Q: What does ML-r²SCAN+D3 give for a-As13Se50S37 (at.%) (remark: a learned potential made the glass)?
A: The formation energy is 0.07 eV/atom.